ML-r²SCAN shifted to the HSE06 gap predicts that Sr2OF2 (P4_2/nmc) has a Abbe number of 47.7. ML-r²SCAN + spin-orbit coupling predicts that AlZn3Cd13CuTe18 (P4nc) has a conduction spin splitting of 0.0 meV. ML-DFT-r2SCAN gives MgTi4C2N3 (P3m1) a Young's modulus of 440 GPa. ML-DFT-r2SCAN gives Sr2ZnPtAl4 (Amm2) a volume of 22.6 Å³/atom. ML-DFT-r2SCAN predicts that ScZrCu4Ti2 (P4/mmm) has a resistivity times mean free path along best axis of 13.4 ×10⁻¹⁶ Ω m². ML-r²SCAN+rVV10 predicts that K6Na3GaSb4 (P6_3/mmc) has an electron mass (in the ab plane) of 0.40 m_e. ML-DFT-r2SCAN gives SrMgPdIn (F-43m) a cohesive energy of 2.93 eV/atom. ML-r²SCAN+rVV10 predicts that RbBiIn2Br6 (R3) has a hole mass (along c) of 4.9 m_e.